The numbers that follow are not calculations or measurements: all are machine-learned estimates of what the specified method would give. Some random noise has been added.

Applied to fluorine at an interstitial site at the interface between Zr0.9Al0.1O1.95 and Si(001) (remark: an idealized interface; a learned potential made the glass), ML-r²SCAN gives the segregation energy (best interface site versus semiconductor bulk, negative values favour pile-up) as about -1.8 eV.
For a Ru_i-Cr_i pair in rutile tin(IV) oxide, the binding energy Eb (positive = bound) for neutral defects at the ML-HSE level of theory is -0.11 eV.
Applied to an interstitial boron atom bound to the vacancy-dopant cluster Bi4V in diamond-cubic germanium (remark: all defects neutral), ML-HSE gives the interstitial-to-cluster binding energy as 1.1 eV.
Based on ML-HSE, the capture energy (drop in energy on adding one neutral interstitial to the neutral cluster) for the sodium interstitial added to a vacancy whose nearest neighbours include one As in germanium is estimated at 1.5 eV.
In the ML-r2SCAN+rVV10 description of the Bi(0001)/Ta-terminated Ta2AlC(0001) stack with phosphorus at 6.5 atoms per nm² between the layers (remark: this method has passed no lab check, and failed one on pairs that react), the separation energy per unit area (after relaxation, impurity kept on the side that minimizes the energy) is 0.4 J/m^2.
Q: What is the ML-r²SCAN relaxed adhesion energy (work per area to split the interface, minimized over which surface keeps the impurity) for Ni(111) in contact with ZnTiO3(0001) across an interface containing 13.5 atoms of boron per square nanometre (remark: not checked against measurements)? A: about 1.8 J/m^2.
The ML-r²SCAN prediction for the segregation energy per atom (most stable interface position minus a position inside the semiconductor) of beryllium on a host lattice site at the interface between La and Si(110) (remark: an idealized interface) is -1.8 eV.
If you need the pairing energy (positive means attraction) for neutral defects for a pair made of a Zn monovacancy and an Au interstitial defect in ZnSe (zinc selenide), ML-HSE gives 2.9 eV.
